Values estimated by a neural network for known or invented materials.

When amorphous Al90P10 oxide is calculated with ML-r2SCAN with HSE06's shift (remark: a learned potential made the glass; this method failed a lab check), the estimated Tauc band gap is 5.86 eV.
We ran ML-r2SCAN+rVV10 on Cu(111) in contact with YSi(111) (remark: this method failed a lab check) and found that its separation work is 2.54 J/m2.